HfZr$_{6}$Mg [Amm2, No. 38] was studied in ML-DFT-r2SCAN, where its plasma frequency equals 2.53 eV.
LaMgCuGa [F-43m, No. 216] was studied in ML-DFT-r2SCAN, where its plasma frequency equals 5.04 eV.
LaAuIn$_{6}$ [P4/mmm, No. 123] was studied in ML-r2SCAN, from the Fermi surface, where its average plasma frequency equals 4.07 eV.
La$_{3}$Rh$_{3}$Sn [Cmcm, No. 63] was studied in ML-DFT-r2SCAN, where its plasma frequency equals 2.70 eV.
Ta2Al2AgAu [Cm] was studied in ML-DFT-r2SCAN, where its plasma frequency equals 2.93 eV.
Cu$_{2}$TlSnSe$_{4}$ [I-42m, No. 121] was studied in ML-r2SCAN+rVV10, where its plasma frequency equals 2.25 eV.
MnFe$_{2}$Co [I4/mmm, No. 139] was studied in ML-DFT-r2SCAN, where its plasma frequency equals 4.66 eV.
Ca$_{2}$Pd$_{3}$Si$_{5}$ [Ibam, No. 72] was studied in ML-DFT-r2SCAN, where its plasma frequency equals 3.58 eV.
LaPdPtIn [Pc, No. 7] was studied in ML-DFT-r2SCAN, where its plasma frequency equals 3.66 eV.
Within ML-DFT-r2SCAN, Y18Ta4In6N5O7 [Pmm2] is found to have a plasma frequency of 2.03 eV.
Within ML-DFT-r2SCAN, TiRh$_{2}$Au [P4/mmm, No. 123] is found to have a plasma frequency of 4.33 eV.
Zr$_{4}$MoAl$_{3}$ [P4/mmm, No. 123] was studied in ML-DFT-r2SCAN, where its plasma frequency equals 3.09 eV.
LiY$_{2}$Mg$_{2}$AlB$_{12}$ [Pnma, No. 62] was studied in ML-DFT-r2SCAN, where its plasma frequency equals 3.23 eV.
MgPt$_{5}$Si [P4/mmm, No. 123] was studied in ML-DFT-r2SCAN, where its plasma frequency equals 5.39 eV.
Within ML-DFT-r2SCAN, Sr$_{13}$Zn$_{4}$Pt$_{9}$ [R-3m, No. 166] is found to have a plasma frequency of 2.07 eV.
Cr3Pt2N2 [I4/mmm] was studied in ML-DFT-r2SCAN, where its plasma frequency equals 3.62 eV.